Q: What does ML-r²SCAN give for Pr2Si2S7 (P21/c) (at 300 K)?
A: The isotopically pure lattice thermal conductivity is 0.92 W/(m K).

Task: estimate the ML-r²SCAN+rVV10 result for amorphous Ta-Bi-Al-O-N (cation ratio Ta:Bi:Al = 61:25:14, N/(N+O) = 0.37) (remark: a learned potential made the glass).
Answer: Young's modulus 109 GPa

Task: estimate the ML-r²SCAN, quasi-harmonic to first order result for BaSr (P-6m2).
Answer: mean linear thermal expansion at 300 K by r2SCAN 19.7 10⁻⁶/K

Q: What does ML-HSE06+SOC give for a ZnxCd1−xSe (x = 0.25)/CdS1−xSex (x = 0.9375) heterostructure grown on InP(001) (remark: this method failed a lab check)?
A: The electron barrier from the first layer into the second is -0.15 eV.

Q: What does ML-r²SCAN give for the (1-10) surface of La2Rh3C2 (P1)?
A: The work function is 2.95 eV.

Task: estimate the ML-r²SCAN with HSE06 band edges result for a vanadium-for-Al substitution in Al2GeO4F2 (Pnma) (in the growth regime where the defect forms most readily) (remark: further charges may be stable).
Answer: formation energy with Fermi level in mid gap 0.47 eV

Task: estimate the ML-r²SCAN with HSE06 band edges result for a Mn self-interstitial (Mn_i) in Mg3MnS4 (P2/c) (in the growth regime where the defect forms most readily) (remark: further charges may be stable).
Answer: formation energy with Fermi level in mid gap 2.32 eV

Task: estimate the ML-r²SCAN result for a single iridium impurity atom in Pd (Fd-3m).
Answer: heat of solution from its element 0.46 eV

Q: What does ML-r²SCAN give for Zr2CSe (R3m)?
A: The bulk modulus is 162 GPa.

Q: What does ML-r²SCAN+rVV10 give for KHgOCl (Pmma)?
A: The formation energy is -1.32 eV per atom.

Task: estimate the ML model of the study of a defect (r²SCAN, against HSE06's band edges, with one trapped carrier's self-interaction removed) result for interstitial H in Sc3IrO6 (R-3) (remark: further charges may be stable).
Answer: defect's formation energy in mid-gap, under the growth that favours it 2.00 eV

Q: What does ML-r²SCAN give for amorphous Si0.53Mg0.4Ta0.07Ox (remark: a learned potential made the glass)?
A: The formation energy is -2.92 eV/atom.